At the ML-r²SCAN+U level, FeMn2Zr4O12 in C2 shows a T_ord (mean field) of 144 K.

According to ML-r2SCAN, La2Pd3TaSn4 in R-3m has a density of states at the Fermi energy of 0.434 per eV per atom.

At the ML-r2SCAN level, TiCo6As6 in P6/mmm shows a Fermi-level density of states of 0.476 per eV per atom.

At the ML-r2SCAN level, BaPd(SO3)2 in C2/c shows a VB1–VB2 splitting of 0.051 eV.

According to ML-r2SCAN, NaLi6MoO6 in C2/m has a Weiss constant θ of -12 K.

At the ML-r2SCAN level, La4Hf5In4B9 in I4mm shows a maximum Drude plasma frequency of 2.78 eV.

At the ML-r²SCAN+U level, Ba2Sr2TaFeO8 in P1 (at 300 K) shows a κph of 2.09 W/(m K).

At the ML-r²SCAN+rVV10 level, TlGdSiS4 in P21 shows a cohesive energy of 4.74 eV atom⁻¹.